amorphous Ba61Ta30Zn9 oxide by ML-r2SCAN+rVV10 (remark: a learned potential made the glass) => ρ 6.22 g/cm^3
a-Ta₀.₅₈Ti₀.₃₃Zr₀.₀₉O₂.₂₉ by ML-r2SCAN+rVV10 (remark: a learned potential made the glass) => ρ 6.45 g/cm^3